# ML estimates for possibly hypothetical materials

Q: What does ML-DFT-r2SCAN give for Hf3Pd4Zn4 (Immm)?
A: The DOS at the Fermi level is 0.582 per eV per atom.

Q: What does ML-DFT-r2SCAN give for Mo1 Pd9 Zn2 (I4/m)?
A: The DOS at the Fermi level is 0.617 per eV per atom.

Q: What does ML-DFT-r2SCAN give for Al6 Ga8 Mg1 (R3̄)?
A: The DOS at the Fermi level is 0.368 per eV per atom.

Q: What does ML-DFT-r2SCAN give for V2Fe4SbTe7 (R3m)?
A: The DOS at the Fermi level is 0.342 per eV per atom.

Q: What does ML-DFT-r2SCAN give for Y2AgPr7 (P2/m)?
A: The DOS at the Fermi level is 1.11 per eV per atom.

Task: estimate the ML-DFT-r2SCAN result for B4 Pu1 Ru1 (Pbam).
Answer: DOS at the Fermi level 0.327 per eV per atom

Q: What does ML-DFT-r2SCAN give for Co1 Hf3 In6 Ir5 Mo1 (P4/mmm)?
A: The DOS at the Fermi level is 0.332 per eV per atom.

Task: estimate the ML-DFT-r2SCAN result for MoCu6Ni5 (Cmmm).
Answer: DOS at the Fermi level 0.649 per eV per atom